Compound	Theory	Remark	n-type SBH [eV]
ditungsten boride/4H-SiC (000-1) stack	ML-r²SCAN with HSE06 band edges	this method failed a lab check	1.34
NiGa/cadmium selenide (0001) stack	ML-r²SCAN with HSE06 band edges	this method failed a lab check	-0.03
TaMoN/3C-SiC (110) stack	ML-r²SCAN with HSE06 band edges	this method failed a lab check	0.48
V3Pt/aluminum nitride (0001) stack	ML-r²SCAN with HSE06 band edges	this method failed a lab check	2.61
Pt5Ga3/c-BN (110) stack	ML-r²SCAN with HSE06 band edges	this method failed a lab check	2.72
Mg on H-terminated diamond(110)	ML-r²SCAN with HSE06 band edges	this method failed a lab check	4.86
ZrPd3 on AlN(000-1)	ML-r²SCAN with HSE06 band edges	this method failed a lab check	2.37
Nb3Rh on β-Ga2O3(100)	ML-r²SCAN with HSE06 band edges	this method failed a lab check	0.25
PtTe/gallium phosphide (001) stack	ML-r²SCAN with HSE06 band edges	this method failed a lab check	1.40
MgCu2/AlGaN2 (10-10) stack	ML-r²SCAN with HSE06 band edges	this method failed a lab check	2.34
iridium oxide/3C-SiC (110) stack	ML-r²SCAN with HSE06 band edges	this method failed a lab check	1.07
V3Pd on 4H-SiC(000-1)	ML-r²SCAN with HSE06 band edges	this method failed a lab check	1.23
trichromium silicide/SiGe (001) stack	ML-r²SCAN with HSE06 band edges	this method failed a lab check	0.68
lanthanum monogermanide/zinc oxide (0001) stack	ML-r²SCAN with HSE06 band edges	this method failed a lab check	-0.62
Y5Sn3 on AlSb(001)	ML-r²SCAN with HSE06 band edges	this method failed a lab check	0.65
PtSn2/AlGaSb2 (110) stack	ML-r²SCAN with HSE06 band edges	this method failed a lab check	0.51